Estimated by a model fitted to DFT

[surrogate r²SCAN+rVV10] monoclinic MoO2(10-1)/hexagonal Co(0001): work of separation W_sep = 2.1 J/m2
[surrogate r²SCAN+rVV10] cubic TmAu(100)/α-Po(100): work of separation W_sep = 2.25 J/m2
[surrogate r²SCAN+rVV10] tetragonal Rb2HgO2(110)/cubic Si(110): work of separation W_sep = 1.77 J/m2
[surrogate r²SCAN+rVV10] rhombohedral Bi(0001)/hexagonal Zr5Si3(0001): work of separation W_sep = 2.02 J/m2
[surrogate r²SCAN+rVV10] cubic LaRh2(100)/cubic Laves phase PrPt2(100): work of separation W_sep = 4.19 J/m2
[surrogate r²SCAN+rVV10] Sr(111) coating on BeAl2O4(100) (olivine structure) (remark: this method failed a lab check: a work of adhesion's change between two substrates): work of separation W_sep = 1.85 J/m2
[surrogate r²SCAN+rVV10] cubic RuAl(110)/monoclinic MnPS3(001) (remark: this method failed a lab check: work of separation): work of separation W_sep = 1.33 J/m2
[surrogate r²SCAN+rVV10] antifluorite K2Te(111)/trigonal TiS2(0001): work of separation W_sep = 0.37 J/m2
[surrogate r²SCAN+rVV10] B2 VTc(100)/tetragonal PbF4(001) (remark: this method failed a lab check: work of separation): work of separation W_sep = 6.97 J/m2
[surrogate r²SCAN+rVV10] half-Heusler YPtSb(100)/orthorhombic RuSb2(101): work of separation W_sep = 2.06 J/m2
[surrogate r²SCAN+rVV10] orthorhombic LaScO3(111)/orthorhombic CaCl2(110): work of separation W_sep = 0.86 J/m2
[surrogate r²SCAN+rVV10] Pnma GaO2H(100) on Cmc21 Al4CO4(010): work of separation W_sep = 1.09 J/m2
[surrogate r²SCAN+rVV10] tetragonal Ti5Te4(100)/cubic Nb3Ge(110): work of separation W_sep = 1.74 J/m2
[surrogate r²SCAN+rVV10] cubic NbC(100)/α-V3S(100): work of separation W_sep = 3.49 J/m2
[surrogate r²SCAN+rVV10] cubic HoTl(100)/B2 TiRe(111): work of separation W_sep = 3.89 J/m2
[surrogate r²SCAN+rVV10] orthorhombic VB(010)/fcc Ni(111): work of separation W_sep = 6.13 J/m2
[surrogate r²SCAN+rVV10] I4/mmm ZrAl3(101) on Pm-3m RuAl(100): work of separation W_sep = 5.61 J/m2
[surrogate r²SCAN+rVV10] orthorhombic Hf3AlN(001)/orthorhombic LiC(011) (remark: this method failed a lab check: work of separation): work of separation W_sep = 1.73 J/m2
[surrogate r²SCAN+rVV10] tetragonal Ba4Sb2O(001)/orthorhombic GeAsSe(001): work of separation W_sep = 0.51 J/m2
[surrogate r²SCAN+rVV10] fcc Rh(100)/foordite SnNb2O6(001) (remark: this method failed a lab check: work of separation): work of separation W_sep = 1.6 J/m2
[surrogate r²SCAN+rVV10] Sb(0001) coating on BaO-ended BaTiO3(001) (cubic perovskite structure) (remark: this method failed a lab check: a work of adhesion's change between two substrates): work of separation W_sep = 0.38 J/m2
[surrogate r²SCAN+rVV10] MAX-phase Ti2GaN(0001)/hexagonal Ti(0001): work of separation W_sep = 4.96 J/m2
[surrogate r²SCAN+rVV10] monoclinic CoGe(100)/tetragonal Nb5Te4(110): work of separation W_sep = 1.38 J/m2
[surrogate r²SCAN+rVV10] I4/mcm Zr2Si(101) on Pnma NiGe(101): work of separation W_sep = 3.35 J/m2
[surrogate r²SCAN+rVV10] tetragonal BaNb4O6(001)/cubic InAs(110) (remark: this method failed a lab check: work of separation): work of separation W_sep = 0.67 J/m2
[surrogate r²SCAN+rVV10] hexagonal TaB2(10-12)/cubic BaF2(110) (remark: this method failed a lab check: work of separation): work of separation W_sep = 1.14 J/m2
[surrogate r²SCAN+rVV10] tetragonal CoGa3(111)/hexagonal WN(0001): work of separation W_sep = 4.33 J/m2
[surrogate r²SCAN+rVV10] Fm-3m ErSb(100) on P6/mmm NbB2(0001): work of separation W_sep = 2.76 J/m2
[surrogate r²SCAN+rVV10] rhombohedral CaCN2(01-12)/tetragonal Ba2OTe(001): work of separation W_sep = 0.37 J/m2
[surrogate r²SCAN+rVV10] tetragonal Hf3Si2(100)/cubic SrCl2(110) (remark: this method failed a lab check: work of separation): work of separation W_sep = 1 J/m2
[surrogate r²SCAN+rVV10] P63/mmc Ti(0001) on P63/mmc NbSe2(0001): work of separation W_sep = 3.02 J/m2
[surrogate r²SCAN+rVV10] cubic LuPd(100)/cubic RbCl(100) (remark: this method failed a lab check: work of separation): work of separation W_sep = 0.36 J/m2